Throughout this document, values are a machine-learned model's estimates of what the named functional would produce, not calculations or measurements. Some random noise has been added.

Note on Sn<sub>Si</sub>–Sn<sub>Si</sub> in silicon: binding energy E<sub>b</sub> (neutral defects, positive = bound) with estimated HSE is 0.2 eV.
Going by estimated HSE, the pairing energy (positive = bound) for neutral defects for B at a substitutional site neighboring S in an interstitial position in diamond cubic Si should be 0.81 eV.
The binding energy (neutral defects, positive = bound) obtained with estimated HSE for Al on Si's site next to Sb on Si's site in diamond cubic Si (Fd-3m) is 2.25 eV.
Here the interstitial trapping energy for the F interstitial added to a vacancy with two Ga on neighbouring lattice sites in Ge (germanium) (remark: all defects neutral) is given by estimated HSE as 2.87 eV.
Property: pair binding energy (positive means attraction) for neutral defects; system: the Sb_{Si}-Br_{Si} complex in zinc-blende GeSi (atomically ordered alloy); estimated HSE value: 0.73 eV.
Using estimated HSE, we find that the binding energy of the added interstitial for the F_i defect trapped by the Mg3V complex in diamond cubic Si (Fd-3m) (remark: all defects neutral) is about 3.6 eV.
If estimated HSE is used for the vacancy-centred Ga2B2V cluster in diamond cubic Si (Fd-3m), the resulting total association energy (energy released when the vacancy and all dopants come together, all species neutral) is 3.7 eV.
The short answer is that the estimated HSE binding energy of the complex (isolated defects minus complex) for neutral pair from neutral constituents for the Mg-Zn pair (MgSi–ZnSi) in silicon-I is 1.31 eV.
Method: estimated HSE; property: E_bind (positive if bound) for neutral defects; structure: interstitial Au next to interstitial Ru in diamond cubic Si (Fd-3m); value: 0.9 eV.
For Te on Si's site next to Y on Si's site in diamond cubic Si (Fd-3m), estimated HSE gives the binding energy (positive if they attract) (between neutral defects) as about 2.7 eV.
According to estimated HSE, the E_bind for neutral defects (energy released on pairing) for a B–As defect pair (B_i–As_Si) in zinc-blende GeSi (an ordered alloy) equals 0.9 eV.
Turning to the dopant-decorated vacancy BiSe2V in elemental silicon, the estimated HSE cluster binding energy (isolated neutral vacancy and dopants minus the neutral cluster) amounts to about 7.6 eV.
If estimated HSE is used for a vacancy decorated with one As and one S on adjacent substitutional sites in diamond cubic silicon, the resulting total binding energy (neutral cluster relative to all its separate neutral parts, positive if bound) is about 4.99 eV.
For reference, the estimated HSE interstitial trapping energy for the O interstitial trapped by the vacancy-dopant cluster Be2V in diamond-cubic Ge (Fd-3m) (remark: all defects neutral) is 2.98 eV.
With exchange and correlation described by estimated HSE, the complex binding energy for neutral defects (positive means attraction) for the (Zn_i + Cu_i) complex in Si is 0.4 eV.
